Machine-learning estimates, not calculations

Task: estimate the ML-r²SCAN+rVV10 result for a tetragonal Y$_{2}$BiO$_{2}$(101)/tetragonal TiAl(001) junction.
Answer: work of interfacial separation 2.54 J/m2

Q: What does ML-r²SCAN+rVV10 give for a hexagonal Re(10$\bar{1}$1)/hexagonal WSe$_{2}$(0001) junction (remark: this method failed a lab check: work of separation)?
A: The work of interfacial separation is 1.2 J/m2.

Q: What does ML-r²SCAN+rVV10 give for CuAu(101) on RuO2(101) (rutile structure) (remark: this method has passed no lab check, and failed one on pairs that react)?
A: The work of separation (WoS) is 1.52 J/m2.

Task: estimate the ML-r²SCAN+rVV10 result for Pmn21 WTe2(001) on P6/mmm MgB2(10-10).
Answer: work of interfacial separation 1.2 J/m2

Task: estimate the ML-r²SCAN+rVV10 result for an orthorhombic Ca$_{2}$Ge(001)/rhombohedral BaGeF$_{6}$(01$\bar{1}$2) junction.
Answer: work of interfacial separation 1.34 J/m2

Task: estimate the ML-r²SCAN+rVV10 result for Ta(110) on Si3N4(0001) (β-silicon nitride structure) (remark: this method failed its lab check).
Answer: work of separation (WoS) 3.6 J/m2

Q: What does ML-r²SCAN+rVV10 give for an AuCu3-type TmIn$_{3}$(111)/rosiaite-type PbSb$_{2}$O$_{6}$(11$\bar{2}$0) junction (remark: this method failed a lab check: work of separation)?
A: The work of interfacial separation is 2.31 J/m2.

Q: What does ML-r²SCAN+rVV10 give for a tetragonal CuAu(101)/tetragonal Pd$_{4}$Se(100) junction?
A: The work of interfacial separation is 2.99 J/m2.

Task: estimate the ML-r²SCAN+rVV10 result for Cmcm YGe(010) on Pnnm Pd2B(010).
Answer: work of interfacial separation 2.6 J/m2

Task: estimate the ML-r²SCAN+rVV10 result for a cubic LaSn$_{3}$(100)/tetragonal Pt$_{3}$Ge(101) junction.
Answer: work of interfacial separation 2.64 J/m2

Task: estimate the ML-r²SCAN+rVV10 result for a tetragonal CoSn$_{2}$(100)/cubic TiRu(111) junction.
Answer: work of interfacial separation 3.72 J/m2

Q: What does ML-r²SCAN+rVV10 give for a tetragonal Nb$_{5}$Si$_{3}$(100)/tetragonal Zr$_{3}$GeO$_{8}$(001) junction (remark: this method failed a lab check: work of separation)?
A: The work of interfacial separation is 2.65 J/m2.

Task: estimate the ML-r²SCAN+rVV10 result for P63/mmc Cr2AlC(0001) on I-42d CuGaSe2(103) (remark: this method failed a lab check: work of separation).
Answer: work of interfacial separation 2.88 J/m2

Task: estimate the ML-r²SCAN+rVV10 result for a B2 HoMg(100)/trigonal Ti$_{3}$O(10$\bar{1}$0) junction.
Answer: work of interfacial separation 2.71 J/m2

Q: What does ML-r²SCAN+rVV10 give for a cubic CaO(100)/orthorhombic Sr$_{2}$Nb$_{2}$O$_{7}$(010) junction?
A: The work of interfacial separation is 0.68 J/m2.

Task: estimate the ML-r²SCAN+rVV10 result for a trigonal CaI$_{2}$(0001)/rhombohedral LaCuO$_{2}$(01$\bar{1}$2) junction.
Answer: work of interfacial separation 0.25 J/m2